ML estimates:

## Y2Sc2AlCr2Si (space group P21/m)
ML-r2SCAN meta-GGA results
remark: without LO-TO splitting
top zone-centre optical mode: 332 cm-1

## AgCsAsPS6 (space group C2/m)
ML-r2SCAN+rVV10 results
remark: without LO-TO splitting
top zone-centre optical mode: 589 cm-1

## RbCd4P3 (space group R-3m)
ML-r2SCAN+rVV10 results
remark: without LO-TO splitting
top zone-centre optical mode: 282 cm-1

## VY6O12 (space group R-3)
ML-PBEsol+U results
remark: without LO-TO splitting
top zone-centre optical mode: 699 cm-1

## WAlYCO4 (space group R-3m)
ML-r2SCAN meta-GGA results
remark: without LO-TO splitting
top zone-centre optical mode: 950 cm-1

## YTiAu4 (space group P4/mmm)
ML-r2SCAN meta-GGA results
remark: without LO-TO splitting
top zone-centre optical mode: 203 cm-1

## Ti2Nd2O5S2 (space group I4/mmm)
ML-r2SCAN meta-GGA results
remark: without LO-TO splitting
top zone-centre optical mode: 891 cm-1

## SnLi2S2 (space group P-3m1)
ML-r2SCANh results
remark: without LO-TO splitting
top zone-centre optical mode: 352 cm-1

## CoMn2O5 (space group P-1)
ML-r2SCAN meta-GGA results
remark: without LO-TO splitting
top zone-centre optical mode: 697 cm-1

## ZnAu5La (space group I-4m2)
ML-r2SCAN meta-GGA results
remark: without LO-TO splitting
top zone-centre optical mode: 181 cm-1

## ordered CsK1.2Li0.8Cu3P2 (space group P21/c)
ML-r2SCAN+rVV10 results
remark: without LO-TO splitting
top zone-centre optical mode: 471 cm-1

## Mn4Na16Sb3N9 (space group C2/c)
ML-r2SCAN meta-GGA results
remark: without LO-TO splitting
top zone-centre optical mode: 889 cm-1

## Au2RbAsO4 (space group I-42d)
ML-r2SCAN meta-GGA results
remark: without LO-TO splitting
top zone-centre optical mode: 856 cm-1

## sodium metaaluminate (NaAlO2) (space group R-3m)
ML-r2SCANh results
remark: without LO-TO splitting
top zone-centre optical mode: 703 cm-1

## Ga2SeO6 (space group Pnnm)
ML-r2SCAN meta-GGA results
remark: without LO-TO splitting
top zone-centre optical mode: 814 cm-1

## Al2MgSi2 (space group P-3m1)
ML-r2SCAN meta-GGA results
remark: without LO-TO splitting
top zone-centre optical mode: 375 cm-1

## Sn9GaScNa3N2 (space group Pna21)
ML-r2SCANh results
remark: without LO-TO splitting
top zone-centre optical mode: 616 cm-1

## TiBi2Ag2Se6 (space group P-31m)
ML-r2SCAN meta-GGA results
remark: without LO-TO splitting
top zone-centre optical mode: 225 cm-1

## Ba2MgBiSb (space group Cmc21)
ML-r2SCAN+rVV10 results
remark: without LO-TO splitting
top zone-centre optical mode: 222 cm-1

## GaLi4SbO6 (space group C2)
ML-r2SCAN+U results
remark: without LO-TO splitting
top zone-centre optical mode: 663 cm-1

## GaAu3BaS4 (space group Pnna)
ML-r2SCAN meta-GGA results
remark: without LO-TO splitting
top zone-centre optical mode: 384 cm-1

## SrRu2Ho (space group Fm-3m)
ML-r2SCAN meta-GGA results
remark: without LO-TO splitting
top zone-centre optical mode: 188 cm-1

## MnIr2O6 (space group P-31m)
ML-r2SCAN+rVV10 results
remark: without LO-TO splitting
top zone-centre optical mode: 638 cm-1

## Sr3Ca3MgCd2Sb6 (space group Cm)
ML-r2SCAN+rVV10 results
remark: without LO-TO splitting
top zone-centre optical mode: 245 cm-1

## Sr2MnZrS5 (space group Cmc21)
ML-r2SCAN+rVV10 results
remark: without LO-TO splitting
top zone-centre optical mode: 374 cm-1

## GaSiP2 (space group P2/m)
ML-r2SCAN meta-GGA results
remark: without LO-TO splitting
top zone-centre optical mode: 509 cm-1

## CuCd3InS5 (space group C2)
ML-r2SCAN meta-GGA results
remark: without LO-TO splitting
top zone-centre optical mode: 319 cm-1

## strontium pyroniobate (Sr2Nb2O7) (space group Cmc21)
ML-r2SCAN meta-GGA results
remark: without LO-TO splitting
top zone-centre optical mode: 867 cm-1

## Bi2DyO4I (space group P4/mmm)
ML-r2SCAN meta-GGA results
remark: without LO-TO splitting
top zone-centre optical mode: 533 cm-1

## IrB (space group P4/mmm)
ML-r2SCAN meta-GGA results
remark: without LO-TO splitting
top zone-centre optical mode: 546 cm-1

## ordered Cs0.5Rb0.5SiTe2 (space group Fmm2)
ML-r2SCAN+rVV10 results
remark: without LO-TO splitting
top zone-centre optical mode: 435 cm-1

## Fe14In7Cr4AlNb7 (space group Fm-3m)
ML-r2SCAN meta-GGA results
remark: without LO-TO splitting
top zone-centre optical mode: 303 cm-1